Machine-learning estimates, not calculations

| Crystal | Method | Remark | Work of separation (WoS) [J/m²] |
|---|---|---|---|
| P4/mmm FePt(001) on P63/mmc WS2(0001) | ML-estimated r2SCAN+rVV10 | this method failed a lab check: work of separation | 1.6 |
| I4/mmm Na2HgO2 (001) covered by P42/nmc HfO2 (001) | ML-estimated r2SCAN+rVV10 | - | 0.4 |
| Pm-3m NdZn (100) covered by Fm-3m ThP (100) | ML-estimated r2SCAN+rVV10 | - | 1.8 |
| Pa-3 PtP2 (110) covered by P63/m Nb3Se4 (10-10) | ML-estimated r2SCAN+rVV10 | this method failed a lab check: work of separation | 1.5 |
| P4/nmm SnO (001) covered by C2/c LiTa3O8 (110) | ML-estimated r2SCAN+rVV10 | - | 0.3 |
| I41/amd TbAsO4 (110) covered by Pmc21 ScAlN2 (010) [wurtzite (10-10)] | ML-estimated r2SCAN+rVV10 | - | 2 |
| Pm-3m ThRh3 (111) covered by Fm-3m NdSe (100) | ML-estimated r2SCAN+rVV10 | - | 2.3 |
| Fm-3m ZrN (100) covered by P4/mbm Nb3B2 (111) | ML-estimated r2SCAN+rVV10 | - | 2.9 |
| Pmn21 Cu2HgSiS4 (110) covered by Im-3m Nb (110) | ML-estimated r2SCAN+rVV10 | this method failed a lab check: work of separation | 2.3 |
| Fm-3m CsF (100) covered by Pm-3m BaMoO3 (110) | ML-estimated r2SCAN+rVV10 | this method failed a lab check: work of separation | 0.4 |
| P-3m1 CaMg2Sb2(0001) on Fm-3m AgBr(100) | ML-estimated r2SCAN+rVV10 | - | 0.9 |
| P-421m BaS3 (100) covered by Fm-3m SrS (100) | ML-estimated r2SCAN+rVV10 | - | 0.4 |